# Surrogate-model predictions (not first-principles results)

cubic CeCu3Mn4O12 (space group Im-3, no. 204), neutral oxygen-site vacancy, under oxygen-rich conditions by ML-r2SCAN → defect formation energy 3.24 eV
Ta-Al-Ti-Ca-O glass (cation ratio Ta:Al:Ti:Ca = 48:23:21:8) by ML-r2SCAN (remark: a learned potential made the glass) → static dielectric constant 16.8
aluminum(100) contact to single-layer hafnium disulfide by ML-r2SCAN+rVV10 with HSE06 band edges (remark: this method failed a lab check) → electron barrier 0.31 eV
tetragonal Fe23O32 (space group P-4m2, no. 115), iron diffusing interstitially, ion charge: 1, path: the easiest by ML-r2SCAN on a learned potential's paths → migration barrier 1.35 eV
PbCaCuSe3 (space group Cmcm) by ML-HSE06 → predicted band gap 0.00 eV
rhombohedral Ba3SnSeS3 (space group R3m, no. 160), selenium-site vacancy, under the most favorable growth conditions for the defect by ML-r2SCAN+rVV10 with HSE06 band edges (remark: further charges may be stable) → formation energy with Fermi level in mid gap 1.72 eV
W4Ge3 (space group I4/mmm), (110) surface by ML-r2SCAN → surface energy 1.57 J/m²
Mo (space group Im-3m), dilute Ca solute by ML-r2SCAN → heat of solution from its element 2.86 eV
orthorhombic HoCoSi2 (space group Cmcm, no. 63) by ML-r2SCAN → bulk modulus 136 GPa
rhombohedral Nb3Fe8Pt (space group R3m, no. 160) by ML-r2SCAN, quasi-harmonic to first order → mean linear thermal expansion at 300 K by r2SCAN 8.5 10⁻⁶/K
monoclinic Ba3Mn6Si4(100) surface (space group Pc, no. 7) by ML-r2SCAN → surface energy 0.78 J/m²
Sr2La2MgW2O12 (space group R-3) by ML-HSE06 → electronic permittivity 4.13
rhombohedral Ti3Au4C2 (space group R-3m, no. 166) by ML-r2SCAN, quasi-harmonic to first order → mean linear thermal expansion at 300 K by r2SCAN 11.5 10⁻⁶/K
Pd, dilute Fe impurity by ML-r2SCAN → heat of solution from its element -0.81 eV
interface of In0.75Ga0.25As0.8125P0.1875 with Cd0.375Mg0.625S0.4375Se0.5625 grown on InP(001) by ML-HSE06 with spin–orbit coupling (remark: this method failed a lab check) → electron barrier from the first layer into the second 0.67 eV
cubic Ta8Mn8Zn7AgPd8 (space group I-43m, no. 217) by ML-r2SCAN → energy of formation -0.18 eV per atom
amorphous Ga33Si32Y25B10 oxide by ML-r2SCAN+rVV10 (remark: a learned potential made the glass) → density 3.94 g/cm³
orthorhombic CsCaI3 (space group Pnma, no. 62) by ML-r2SCANh → static permittivity 7.0
LiGaTe7Se12S (space group P-1), at 300 K by ML-r2SCAN+rVV10 → isotopically pure lattice thermal conductivity 0.66 W/(m K)
Fm-3m K2O(110) on F-43m GaP(110) by ML-r2SCAN+rVV10 with HSE06 band edges → valence offset (film less substrate) -1.15 eV
triclinic HfZrZn2I13Cl (space group P-1, no. 2) by ML-r2SCAN+D4 → bulk modulus 9.2 GPa
cubic strontium oxide (100) on a tetragonal potassium uranate (001) substrate by ML-r2SCAN+rVV10 with HSE06 band edges → valence offset (film less substrate) 0.49 eV
monoclinic Au2Hf2O5(102) surface (space group C2, no. 5) by ML-r2SCAN → adsorption energy of C by r2SCAN 3.80 eV
amorphous Ti0.6Ca0.4O1.16N0.29 on GaN by ML-r2SCAN with hybrid band edges (remark: a learned potential made the glass; this method failed a lab check) → electron barrier 0.98 eV